Properties predicted by machine learning for materials that may not exist (not first-principles results).

ML-DFT (r2SCAN) gives Ca and Zn on each other's sites in ZnCa₂P₂ (P2₁/c) (charge: 0) a swap energy ΔE_swap for two nearby atoms of 2.57 eV.
ML-DFT (r2SCAN) predicts that Al and Ga on each other's sites in Al₃GaP₄ (P4̄3m) (charge: 0) has a swap energy ΔE_swap for two nearby atoms of -0.06 eV.
ML-DFT (r2SCAN) gives Se and Be on each other's sites in SeBeO₄ (P1̄) (charge: 0) a swap energy ΔE_swap for two nearby atoms of 4.14 eV.
ML-DFT (r2SCAN) gives C and N on each other's sites in H25C27N5O3 (Pnma) (charge: 0) a swap energy ΔE_swap for two nearby atoms of 0.86 eV.
ML-DFT (r2SCAN) gives Nb and Ru on each other's sites in Ru₄Nb₅P₄ (I4/m) (charge: 0) a swap energy ΔE_swap for two nearby atoms of 1.12 eV.
ML-DFT (r2SCAN) predicts that Zr and Sc on each other's sites in Zr₅Sc₄ (I4/mmm) (charge: 0) has a swap energy ΔE_swap for two nearby atoms of 0.05 eV.
ML-DFT (r2SCAN) predicts that Mg and Ba on each other's sites in AlPtMg₂Ba (P4/mmm) (charge: 0) has a swap energy ΔE_swap for two nearby atoms of 2.10 eV.
ML-DFT (r2SCAN) gives Sb and Te on each other's sites in Sb2TeS2 (Pnma) (charge: 0) a swap energy ΔE_swap for two nearby atoms of 0.91 eV.
ML-r²SCAN+rVV10 predicts that Ga and Sn on each other's sites in SnGa₄S₄ (Pa3̄) (charge: 0) has a swap energy ΔE_swap for two nearby atoms of 1.00 eV.
ML-DFT (r2SCAN) predicts that Zn and Pd on each other's sites in Pd₅ZnP (P4/mmm) (charge: 0) has a swap energy ΔE_swap for two nearby atoms of 1.32 eV.
ML-DFT (r2SCAN) gives Na and Cu on each other's sites in NaCu2Ga3 (P4/nmm) (charge: 0) a swap energy ΔE_swap for two nearby atoms of 1.16 eV.
ML-r²SCAN+rVV10 predicts that Au and Ga on each other's sites in Ga₃Au₃Te₄Se₂ (C2) (charge: 0) has a swap energy ΔE_swap for two nearby atoms of 1.16 eV.
ML-DFT (r2SCAN) gives Ni and Cu on each other's sites in Cu₄NiBa₅ (Cmcm) (charge: 0) a swap energy ΔE_swap for two nearby atoms of 0.19 eV.
ML-r²SCAN+rVV10 gives Ga and In on each other's sites in Ga₃InSb₄ (P4̄3m) (charge: 0) a swap energy ΔE_swap for two nearby atoms of -0.12 eV.
ML-DFT (r2SCAN) gives Al and Au on each other's sites in AlAu₃ (Pmmn) (charge: 0) a swap energy ΔE_swap for two nearby atoms of 0.65 eV.
ML-r²SCAN+rVV10 predicts that Al and Ga on each other's sites in AlGa₇N₈ (F4̄3m) (charge: 0) has a swap energy ΔE_swap for two nearby atoms of -0.12 eV.
ML-DFT (r2SCAN) gives Ra and V on each other's sites in VRa₂N₃ (Cmce) (charge: 0) a swap energy ΔE_swap for two nearby atoms of 5.82 eV.
ML-r²SCAN+rVV10 predicts that Cu and Se on each other's sites in CuBa₂Se₃ (P4/nmm) (charge: 0) has a swap energy ΔE_swap for two nearby atoms of 2.09 eV.
ML-DFT (r2SCAN) predicts that Mg and Sb on each other's sites in Pt₁₅Mg₄Sb (P4/mmm) (charge: 0) has a swap energy ΔE_swap for two nearby atoms of -0.22 eV.
ML-DFT (r2SCAN) predicts that Ga and Pt on each other's sites in Ga₉Pt₂Ho₃ (Immm) (charge: 0) has a swap energy ΔE_swap for two nearby atoms of 0.38 eV.
ML-DFT (r2SCAN) predicts that C and U on each other's sites in Fe₃U₆ScC₁₀ (I4/mmm) (charge: 0) has a swap energy ΔE_swap for two nearby atoms of 7.32 eV.
ML-DFT (r2SCAN) gives Pt and Hf on each other's sites in Pt₈Hf (C222₁) (charge: 0) a swap energy ΔE_swap for two nearby atoms of 1.60 eV.
ML-DFT (r2SCAN) gives Ba and Ta on each other's sites in Ba12CoHf10TaO36 (R3m) (charge: 0) a swap energy ΔE_swap for two nearby atoms of 5.37 eV.
ML-r²SCAN+U predicts that Mo and Na on each other's sites in Na4Sc3MoO8 (R-3m) (charge: 0) has a swap energy ΔE_swap for two nearby atoms of 2.32 eV.